ML-r2SCAN+rVV10 predicts that Ta2TeSe2 in #11 has a modulus of rigidity of 44.3 GPa.
ML-r2SCAN with HSE06 band edges predicts that H at an interstitial site in K2GeF6 in #164 (in the growth that favours it most) (remark: further charges may be stable) has a formation energy (EF = Eg/2) of 0.87 eV.
ML-r2SCAN meta-GGA predicts that BaZr8Ga4O22 in #149 (at 300 K) has a lattice contribution to thermal conductivity in the isotopically pure limit of 2.78 W/m-K.
ML-r2SCAN meta-GGA predicts that Ba2Pt6GaAs in #166 has an intraband plasma frequency of 2.07 eV.
ML-r2SCAN meta-GGA gives a (12-34)-oriented Ra3MnTa2O9 surface in #164 a surface energy per unit area of 1.01 J m-2.
ML-r2SCAN with HSE06 band edges gives PtSn on ZnO(000-1) (remark: this method failed a lab check) a barrier height ΦBn of 0.37 eV.
ML-HSE06 + SOC predicts that the In0.125Ga0.875As/AlAs0.125P0.875 heterojunction, (001) orientation, at the in-plane lattice constant of Si0.1875Ge0.8125 (remark: this method failed a lab check) has a valence band offset (In0.125Ga0.875As relative to AlAs0.125P0.875) of 0.93 eV.
ML-r2SCAN+rVV10 gives amorphous Bi84Y11Te5 oxide (remark: a learned potential made the glass) a modulus of elasticity in tension of 43.0 GPa.
ML-r2SCAN+rVV10 predicts that Pbcn Mo2C(010) on Pnma Ca3AsN(110) (remark: this method failed a lab check) has a separation work of 2.05 J m-2.
ML-r2SCAN with HSE06 band edges gives Au replacing O in HfTiO4 in #2 (in the growth that favours it most) (remark: further charges may be stable) a formation energy (EF = Eg/2) of 3.48 eV.
ML-r2SCAN meta-GGA predicts that BaRh2O4 in #62 has a bulk elastic modulus of 175 GPa.
ML-RPBE gives a (101)-oriented Y3NiIn2 surface in #62 a *CO adsorption energy ΔE from RPBE of -2.29 eV.